Estimated by a model fitted to DFT

ML-HSE06 run on diamond cubic Si (space group Fd-3m), nitrogen in place of one silicon atom next to a Fe_i interstitial finished: stabilization energy of the pair in N_Si(0) + Fe_i(0) → N_Si–Fe_i(0) = 1.31 eV
ML-estimated HSE06 run on monoclinic HfO2, vacant oxygen site beside sodium substituting for hafnium finished: complex binding energy, Na_Hf(-1) + v_O(+2) → Na_Hf–v_O(+1) = 1.58 eV
ML-predicted HSE06 run on 4H-SiC, Al_C-Au_C pair finished: binding energy (positive if they attract) (Al_C(0) + Au_C(0) → Al_C–Au_C(0)) = 1.22 eV
surrogate HSE06 run on wurtzite GaN (space group P63mc), Ge on Ga's site next to W on Ga's site finished: binding energy (positive if they attract) (Ge_Ga(+1) + W_Ga(+2) → Ge_Ga–W_Ga(+3)) = -0.89 eV